compound  symmetry  method  reflectance (550 nm) [%]
filled skutterudite P₁₂Ru₄Y  -  ML-DFT-r2SCAN  44.1
titanium tungsten nitride (Ti₄W₂N₉)  No. 160  ML-DFT-r2SCAN  40.4
barium palladium germanide (Ba₃Pd₄Ge₂)  No. 12  ML-DFT-r2SCAN  45.9
intermetallic AlZnRhCu  No. 6  ML-DFT-r2SCAN  49.7
Au₁₄Bi₇CuIn₁₄P  No. 8  ML-DFT-r2SCAN  70.7
Cu2Ir5Au5  C2/m  ML-DFT-r2SCAN  67.9
intermetallic PdHg₂Zn₂  No. 65  ML-DFT-r2SCAN  65.4
Au₂C₃La₆Se₅V₄  No. 123  ML-DFT-r2SCAN  36.1
intermetallic NbZn₆Ir₅  No. 139  ML-DFT-r2SCAN  55.9
CoIn₃Sr₂Y₁₈Zr  No. 6  ML-DFT-r2SCAN  52.4
Al₂CoNbSrV₈  No. 99  ML-DFT-r2SCAN  55.3
tantalum iridium silicide (TaIr₂Si₃)  No. 26  ML-DFT-r2SCAN  44.4
CaGeP₂V  No. 119  ML-DFT-r2SCAN  41.9
intermetallic CaIrGaSn  No. 11  ML-DFT-r2SCAN  48.1
intermetallic Sr₈Mg₅In₃Sn₆  No. 12  ML-DFT-r2SCAN  53.0
intermetallic Ca₄Pd₂Bi₅  No. 10  ML-r2SCAN+rVV10  54.8